Properties predicted by machine learning (not first-principles results).

compound; symmetry; case; theory; remark; formation energy with the Fermi level at midgap [eV]
Ga2ZnSe4; No. 82; Si_Ga defect, in the growth regime where the defect forms most readily; ML-r2SCAN with HSE06 band edges; further charges may be stable; 0.30